1. Fm-3m TiN(100) on P-3c1 Mg4Ta2O9(0001): ML-r2SCAN+rVV10 with HSE06 band edges (remark: this method failed a lab check) electron injection barrier 1.4 eV
2. YZn(100) [Pm-3m] deposited on Mg3P2O8(011) [P2_1/c]: ML-r2SCAN+rVV10 with HSE06 band edges (remark: this method failed a lab check) electron injection barrier 1.6 eV
3. V2AlC(10-10) [P6_3/mmc] deposited on LaOF(100) [P4/nmm]: ML-r2SCAN+rVV10 with HSE06 band edges (remark: this method failed a lab check) electron injection barrier 2.6 eV
4. TiAlN2(001) [P4/mmm] [rock salt (100)] deposited on PbF2(011) [P2_12_12_1]: ML-r2SCAN+rVV10 with HSE06 band edges (remark: this method failed a lab check) electron injection barrier 1.1 eV